Surrogate-model predictions

| crystal | case | theory | remark | result |
|---|---|---|---|---|
| alpha-quartz SiO2 | pair made of substitutional fluorine on the oxygen site and interstitial lithium | ML-hybrid DFT (HSE06) | shallow levels aren't counted | (0/−2) defect level above the top of the valence band 7.66 eV |
| 4H-SiC | pair made of substitutional bismuth on the carbon site and interstitial iron | ML-estimated hybrid DFT (HSE06) | - | E_b for (Bi_C–Fe_i)^-1 from Bi_C^-1 + Fe_i^0 (positive if bound) 0.52 eV |